README: all listed values are machine-learned estimates of what the stated method would give and should not be cited as calculations or measurements. Some random noise has been added.

The ML-estimated r2SCAN number for the work of separation after relaxation of an interface holding Zr at an areal density of 4.6 nm^-2 between Nb(110) and rock salt-type NaCl(110) (remark: not checked against measurements) is about 0.6 J/m².
In the case of Pt on the Ge sublattice and interstitial Cr in adjacent positions in the Ge lattice (remark: all defects neutral), the defect-defect binding energy from ML-estimated HSE06 is 1.85 eV.
For reference, the ML-estimated r2SCAN segregation energy per dopant atom for a single Zn atom replacing Si located at the Si(111)/Pd2Ge (Fe2P type) boundary (remark: an idealized interface) is -1.7 eV.
Method: ML-estimated r2SCAN; property: best-site segregation energy; structure: LaZn4 on Si(001) with substitutional S on the Si site at the interface (remark: an idealized interface); value: -3.5 eV.
With ML-estimated HSE06, the binding energy (neutral pair relative to its separate neutral parts, positive if bound) for an interstitial Cl atom directly beside the C interstitial in Si is 1.0 eV.
Note on B at a site normally held by Si at the SiGe(110) face beneath a layer of TiAl (remark: an idealized interface): minimum segregation energy (interface minus semiconductor interior, at the most favourable site) with ML-estimated r2SCAN is -0.69 eV.
We consider substitutional Sb on the O site next to one Ru atom in an interstitial position in rutile GeO2, for which the ML-estimated HSE06 binding energy (neutral pair relative to its separate neutral parts, positive if bound) is about 2.15 eV.
Density functional theory with ML-estimated HSE06 puts the binding energy (drop in energy from two distant neutral defects to one neutral pair) for one Bi atom in place of a host S atom in the first coordination shell of substitutional Ni on the W site in bulk 2H-WS2 at 0.8 eV.
[ML-estimated HSE06] The stepwise interstitial binding energy for a single Co interstitial trapped by a vacant site bordered by one As in substitutional positions in germanium (remark: all defects neutral) is 3.34 eV.
For reference, the ML-estimated r2SCAN+rVV10 work of adhesion (energy per area to part the interface into relaxed surfaces, leaving the impurity where the energy is lower) for Cu(001)/ζ-Fe2N-type V2C(111) with S at 4.5 atoms per nm² between film and substrate (remark: this method has passed no lab check, and failed one on pairs that react) is 1.5 J/m².
System: one Hf atom in an interstitial position in the interfacial region of CuAl2/Si(001) (remark: an idealized interface); functional: ML-estimated r2SCAN; best-site segregation energy: about -3.0 eV.
This section concerns P substituting for Si at the interface of Si(111) with an overlayer of W5Si3 (W5Si3 type) (remark: an idealized interface), whose dopant segregation energy in ML-estimated r2SCAN is about -1.3 eV.
Within the ML-estimated r2SCAN approximation, the segregation energy per dopant atom for one F atom in an interstitial position at an interface site in the amorphous Dy0.9Si0.1O1.55/SiGe(001) stack (remark: an idealized interface; a learned potential made the glass) takes the value -3.26 eV.
